Machine-learning estimates, not calculations

## IrSi (010) on RbSmO$_{2}$ (0001)
ML-r2SCAN+rVV10 results
remark: this method failed a lab check: work of separation
work of separation: 0.53 J/m²

## CaMg$_{2}$Sb$_{2}$ (0001) on rhombohedral Al$_{2}$O$_{3}$ (01$\bar{1}$2)
ML-r2SCAN+rVV10 results
work of separation: 0.94 J/m²

## NbRu (101) on MgB$_{2}$ (0001)
ML-r2SCAN+rVV10 results
work of separation: 5.52 J/m²

## Hf (0001)/In$_{2}$O$_{3}$ (0001) (corundum type)
ML-r2SCAN+rVV10 results
remark: this method failed a lab check: a work of adhesion's change between two substrates
work of separation: 4.9 J/m²

## PrCd (100) on Ir (110)
ML-r2SCAN+rVV10 results
work of separation: 4.8 J/m²

## BaTe$_{3}$ (001) on TmOI (001)
ML-r2SCAN+rVV10 results
work of separation: 0.18 J/m²

## SrSn (010) on B (10$\bar{1}$1)
ML-r2SCAN+rVV10 results
remark: this method failed a lab check: work of separation
work of separation: 1.71 J/m²

## R-3m LiPb(11-20) on Fm-3m NbN(100)
ML-r2SCAN+rVV10 results
work of separation: 1.12 J/m²

## P63/mmc LaSeF(10-12) on P63/mmc WS2(0001)
ML-r2SCAN+rVV10 results
work of separation: 0.42 J/m²

## R-3m Bi3Se4(0001) on Fm-3m PbF2(111)
ML-r2SCAN+rVV10 results
remark: this method failed a lab check: work of separation
work of separation: 0.33 J/m²

## Ti$_{2}$GaN (0001) on MgS (100)
ML-r2SCAN+rVV10 results
remark: this method failed a lab check: work of separation
work of separation: 1.87 J/m²

## Mo(110) on MgSiN2(100) (β-NaFeO2 structure)
ML-r2SCAN+rVV10 results
remark: this method failed its lab check
work of separation: 2.54 J/m²

## Cu$_{3}$Al (100) on PtGe (101)
ML-r2SCAN+rVV10 results
work of separation: 2.83 J/m²

## R32 Ni3S2(10-11) on P63/mmc Zr(0001)
ML-r2SCAN+rVV10 results
work of separation: 3.56 J/m²

## RuB$_{2}$ (100) on SrTl (110)
ML-r2SCAN+rVV10 results
work of separation: 2.12 J/m²

## I4/mmm SrGa4(103) on P63/mmc AuSn(10-10)
ML-r2SCAN+rVV10 results
work of separation: 1.27 J/m²

## CoPt (100) on Li$_{2}$AgSb (110)
ML-r2SCAN+rVV10 results
remark: this method failed a lab check: work of separation
work of separation: 2.56 J/m²

## Al (111)/rock salt-structured ScN (001)
ML-r2SCAN+rVV10 results
remark: this method failed its lab check
work of separation: 1.17 J/m²

## P63/mmc Re(0001) on I4/mcm Zr2Si(211)
ML-r2SCAN+rVV10 results
work of separation: 4.27 J/m²

## Zr$_{2}$Ni (101) on CrB$_{4}$ (100)
ML-r2SCAN+rVV10 results
work of separation: 5.48 J/m²

## β-Co (111) on Sb$_{2}$TeSe$_{2}$ (0001)
ML-r2SCAN+rVV10 results
remark: this method failed a lab check: work of separation
work of separation: 1.2 J/m²

## P21/m Ir4Si5(001) on P6/mmm TaB2(10-11)
ML-r2SCAN+rVV10 results
work of separation: 2.84 J/m²

## PbTe (110) on SnSe$_{2}$ (0001)
ML-r2SCAN+rVV10 results
work of separation: 0.36 J/m²

## BiInO$_{3}$ (110) on Ag$_{2}$BaS$_{2}$ (10$\bar{1}$1)
ML-r2SCAN+rVV10 results
work of separation: 0.73 J/m²

## Mo$_{5}$Si$_{3}$ (110) on SrSn (010)
ML-r2SCAN+rVV10 results
work of separation: 1.54 J/m²

## P21/m HfTe3(001) on Pm-3m BaMoO3(110)
ML-r2SCAN+rVV10 results
work of separation: 0.68 J/m²

## trigonal SiO$_{2}$ (10$\bar{1}$0) on CaMg$_{2}$Bi$_{2}$ (0001)
ML-r2SCAN+rVV10 results
work of separation: 1.8 J/m²

## InGaO$_{3}$ (0001) on BaMoO$_{4}$ (101)
ML-r2SCAN+rVV10 results
work of separation: 0.62 J/m²

## P63/mmc Dy(0001) on I4/mcm Zr2Si(211)
ML-r2SCAN+rVV10 results
work of separation: 2.67 J/m²

## NbGa$_{3}$ (001) on BaMg$_{2}$P$_{2}$ (10$\bar{1}$1)
ML-r2SCAN+rVV10 results
remark: this method failed a lab check: work of separation
work of separation: 1.09 J/m²

## TmIn$_{3}$ (110) on Co$_{2}$FeSi (110)
ML-r2SCAN+rVV10 results
work of separation: 2.62 J/m²

## YB$_{4}$ (110) on Na (100)
ML-r2SCAN+rVV10 results
work of separation: 1.72 J/m²